A fitted model's guesses for known or invented materials (not first-principles results)

When P213 RuSi(110) on Cmc21 Ag2GeS3(010) is calculated with ML-r²SCAN+rVV10 with HSE06 band edges, the ΔE_v (RuSi relative to Ag2GeS3) is 0.74 eV. We ran ML-r²SCAN+rVV10 on Sb0.58Te0.29Se0.09Ge0.04 glass (remark: a learned potential made the glass) and found that its mass density is 5.91 g/cc.